Estimated by a model fitted to DFT

ferroelectric orthorhombic hafnium(IV) oxide, iodine-nitrogen pair (I_O–N_i) by ML-predicted hybrid DFT (HSE06) => binding energy Eb for neutral pair from neutral constituents (positive if bound) 3.1 eV
4H-carborundum, pair made of silicon-site vanadium and a chromium interstitial defect by ML-predicted hybrid DFT (HSE06) => binding energy Eb for vanadium_Si¹⁻ + Cr_i¹⁺ → (vanadium_Si–Cr_i)⁰ (positive if bound) 1.61 eV